Machine-learning estimates, not calculations

estimated r²SCAN+rVV10 predicts that cubic Mo3Ga(110) grown on InSe(0001) [P6_3/mmc] (remark: this method failed a lab check: work of separation) has a work of separation of 2.13 J/m². estimated r²SCAN+rVV10 predicts that tetragonal NbPd3(001) grown on cubic TiN(100) has a work of separation of 2.43 J/m². estimated r²SCAN+rVV10 predicts that cubic Pd(100) grown on monoclinic Y2GeO5(20-1) (remark: this method failed a lab check: work of separation) has a work of separation of 1.25 J/m². estimated r²SCAN+rVV10 gives orthorhombic NiB(010) grown on cubic ThRh3(100) a work of separation of 5.16 J/m². estimated r²SCAN+rVV10 gives the Ba(110)/N-terminated Ti3AlN(111) interface (remark: this method has passed no lab check, and failed one on pairs that react) a work of separation of 1.82 J/m². estimated r²SCAN+rVV10 predicts that cubic ScNi2(111) grown on cubic VIr3(111) has a work of separation of 5 J/m². estimated r²SCAN+rVV10 predicts that rhombohedral NdAlO3(10-14) grown on orthorhombic ZrO2(110) has a work of separation of 2.61 J/m². estimated r²SCAN+rVV10 gives hexagonal Nb5N6(0001) grown on rhombohedral NiTiO3(0001) (remark: this method failed a lab check: work of separation) a work of separation of 4.09 J/m². estimated r²SCAN+rVV10 predicts that cubic AuZn(110) grown on cubic LaPt2(110) has a work of separation of 2.82 J/m². estimated r²SCAN+rVV10 predicts that hexagonal Ti(0001) grown on orthorhombic Ta3I7(001) (remark: this method failed a lab check: work of separation) has a work of separation of 0.87 J/m². estimated r²SCAN+rVV10 gives W(110) [Im-3m] grown on orthorhombic GeSe(100) (remark: this method failed a lab check: work of separation) a work of separation of 2.11 J/m². estimated r²SCAN+rVV10 gives P4/mmm FePt(101) on P63/mmc PtSb(10-10) a work of separation of 1.97 J/m². estimated r²SCAN+rVV10 predicts that R-3m PdCoO2(01-15) on Pm-3m LiTl(111) has a work of separation of 2.62 J/m². estimated r²SCAN+rVV10 gives the Cu(001)/CaZrO3(001) interface (remark: this method failed a lab check: a work of adhesion's change between two substrates) a work of separation of 1.14 J/m². estimated r²SCAN+rVV10 predicts that tetragonal NbAs(001) grown on orthorhombic DyCl3(001) (remark: this method failed a lab check: work of separation) has a work of separation of 1.11 J/m². estimated r²SCAN+rVV10 predicts that the Zr(0001)/LaInO3(100) interface (remark: this method failed a lab check: a work of adhesion's change between two substrates) has a work of separation of 3.48 J/m².